# Surrogate-model predictions for known or invented materials (not first-principles results)

When La2Hf2Co (space group C2/m) is calculated with ML-r²SCAN, the stiffness coefficient c33 is 83 GPa.
When YNiGa2In2 (space group Cmcm) is calculated with ML-r²SCAN, the stiffness coefficient c33 is 134 GPa.
When MgSi5Al (space group P4/mmm) is calculated with ML-r²SCAN, the stiffness coefficient c33 is 136 GPa.
When Zn2CrPO6 (space group P2_1/c) is calculated with ML-r²SCAN+U, the stiffness coefficient c33 is 298 GPa.
When Pb3HfGe2O9 (space group Pmm2) is calculated with ML-r²SCAN, the stiffness coefficient c33 is 172 GPa.
We ran ML-r²SCAN+rVV10 and r²SCAN on YInSeS (space group P-6m2) and found that its stiffness coefficient c33 is 81 GPa.
When Fe14H20ZnN18S2 (space group P-1) is calculated with ML-r²SCAN+rVV10, the stiffness coefficient c33 is 80 GPa.
When NbRh4In (space group C2/m) is calculated with ML-r²SCAN, the stiffness coefficient c33 is 333 GPa.
When Cr5RhPt4 (space group P4/mmm) is calculated with ML-r²SCAN, the stiffness coefficient c33 is 316 GPa.
We ran ML-r²SCAN on Sc4As2TeS (space group P2/m) and found that its stiffness coefficient c33 is 148 GPa.
When BaY7Ti6S24 (space group P1) is calculated with ML-r²SCAN, the stiffness coefficient c33 is 86 GPa.
When TaTiGeIr12 (space group Pca2_1) is calculated with ML-r²SCAN, the stiffness coefficient c33 is 568 GPa.
When K2Sc2HfS6 (space group C2/m) is calculated with ML-r²SCAN, the stiffness coefficient c33 is 64 GPa.
We ran ML-r²SCAN on LaRuPdP2 (space group I-4m2) and found that its stiffness coefficient c33 is 134 GPa.
When MnZrSe2 (space group Imm2) is calculated with ML-r²SCAN, the stiffness coefficient c33 is 126 GPa.
When CdInAlSe4 (space group I-4) is calculated with ML-r²SCAN+rVV10 and r²SCAN, the stiffness coefficient c33 is 51 GPa.
When Hf3Nb2Ga3 (space group I4/m) is calculated with ML-r²SCAN, the stiffness coefficient c33 is 225 GPa.
We ran ML-r²SCAN on Ba3Al2N4 (space group Pnna) and found that its stiffness coefficient c33 is 133 GPa.
We ran ML-r²SCAN+rVV10 on CsAlO2 (cesium aluminate) (space group R-3m) and found that its stiffness coefficient c33 is 147 GPa.
We ran ML-r²SCAN on Ti4VPd3 (space group P4/mmm) and found that its stiffness coefficient c33 is 190 GPa.
We ran ML-r²SCAN on ScTl2Ge (space group P4/mmm) and found that its stiffness coefficient c33 is 81 GPa.
When Mg5Ti5As4O25 (space group P2_1) is calculated with ML-r²SCAN, the stiffness coefficient c33 is 224 GPa.
When Ba3Re2MoO9 (space group P-3m1) is calculated with ML-r²SCAN+U, the stiffness coefficient c33 is 300 GPa.
When CaGd3Ga3S10 (space group R3) is calculated with ML-r²SCAN, the stiffness coefficient c33 is 96 GPa.